Estimates from a network trained on simulations for possibly hypothetical materials:

With ML-r2SCAN+rVV10 with HSE06 band edges, we obtain for delafossite PtCoO2 (01-12) on a cubic AgSbF6 (100) substrate, fit 2 (remark: this method failed a lab check) a p-SBH of 2.55 eV.